# Learned estimates of DFT results for real and hypothetical materials (not first-principles results)

| Formula | Symmetry | Functional | Result |
|---|---|---|---|
| tetragonal Cr₉V₈Si₅ | I4/mcm, No. 140 | ML-r2SCAN | Drude plasma frequency 2.10 eV |
| AlZn2Cu2Rh3 | Cm | ML-r2SCAN | Drude plasma frequency 4.71 eV |
| tetragonal Al₃NiLa₄Ca₂ | P4̄m2, No. 115 | ML-r2SCAN | Drude plasma frequency 2.16 eV |
| AuAg2Ga8 | C2/m | ML-r2SCAN | Drude plasma frequency 5.92 eV |
| monoclinic Rh₅Ni₅In₂ | C2/m, No. 12 | ML-r2SCAN | Drude plasma frequency 3.56 eV |
| orthorhombic Ag₄YBa | Pmmm, No. 47 | ML-r2SCAN | Drude plasma frequency 4.29 eV |
| GeZn5 | Pmmn | ML-r2SCAN | Drude plasma frequency 7.91 eV |
| monoclinic La₃Th₃Si₂Ru₉Pt₃ | C2/m, No. 12 | ML-r2SCAN | Drude plasma frequency 2.43 eV |
| Sc3Ga | Pm-3m | ML-r2SCAN | Drude plasma frequency 2.99 eV |
| orthorhombic Pt₂HfSc | Cmcm, No. 63 | ML-r2SCAN | Drude plasma frequency 3.95 eV |
| hexagonal VGaIn₂O₆ | P6̄m2, No. 187 | ML-r2SCAN | Drude plasma frequency 0.96 eV |
| monoclinic Ta₂S | C2/m, No. 12 | ML-r2SCAN | Drude plasma frequency 2.59 eV |
| Y4PtAg3 | I-4 | ML-r2SCAN | Drude plasma frequency 2.75 eV |
| V12GaGe3 | Pmmm | ML-r2SCAN | Drude plasma frequency 2.40 eV |
| orthorhombic Ag₆FeMn₅ | Immm, No. 71 | ML-r2SCAN | Drude plasma frequency 4.08 eV |
| cubic IrSrO₃ | Fd3̄m, No. 227 | ML-r2SCAN | Drude plasma frequency 2.11 eV |
| trigonal AlMn₈V₃ | P3m1, No. 156 | ML-r2SCAN | Drude plasma frequency 1.45 eV |
| monoclinic W₅V₉Se₂₄ | C2, No. 5 | ML-r2SCAN | Drude plasma frequency 0.31 eV |
| tetragonal Co₅B₂P₅C₃ | P4̄, No. 81 | ML-r²SCAN+rVV10 | Drude plasma frequency 2.32 eV |
| YRhIr2Cu2 | Cmmm | ML-r2SCAN | Drude plasma frequency 4.50 eV |
| TiRhGa3 | Pm-3m | ML-r2SCAN | Drude plasma frequency 2.98 eV |
| Li2ZnGe | F-43m | ML-r²SCAN, from the Fermi surface | direction-averaged plasma frequency 1.56 eV |
| rhombohedral ZnSiAs₂ | R3m, No. 160 | ML-r2SCAN | Drude plasma frequency 1.16 eV |
| AgMn3(CO3)4 | R32 | ML-r²SCAN+U | Drude plasma frequency 0.95 eV |
| orthorhombic NiFe₃Ca₄ | Pmmm, No. 47 | ML-r2SCAN | Drude plasma frequency 2.72 eV |
| monoclinic Sn₂GaCa₈ | C2/m, No. 12 | ML-r2SCAN | Drude plasma frequency 1.77 eV |
| tetragonal Y₈Sb₅Se | I4̄, No. 82 | ML-r²SCAN+rVV10 | Drude plasma frequency 1.70 eV |
| orthorhombic La₂YAlSi₃Pt₃ | Amm2, No. 38 | ML-r2SCAN | Drude plasma frequency 3.53 eV |
| orthorhombic MnZr₃Sc₃As₂ | Pmmm, No. 47 | ML-r2SCAN | Drude plasma frequency 2.25 eV |
| orthorhombic SnZnFeAl | Pmmm, No. 47 | ML-r2SCAN | Drude plasma frequency 3.71 eV |
| hexagonal Mg₅Er₄Pd | P6/mmm, No. 191 | ML-r2SCAN | Drude plasma frequency 3.13 eV |
| Fe2CuZn | P4/mmm | ML-r2SCAN | Drude plasma frequency 6.04 eV |